Surrogate-model predictions for real and hypothetical materials (not first-principles results).

1. FePSe2S2 in C2/m: ML-r2SCAN+rVV10 dE_g/dP -72 meV/GPa
2. TeS5 in C2: ML-r2SCAN+rVV10 dE_g/dP -185 meV/GPa
3. InSiNbO6 in P-31c: ML-DFT-r2SCAN dE_g/dP 17 meV/GPa
4. NbBaF5 in P-1: ML-r2SCAN+U dE_g/dP 0 meV/GPa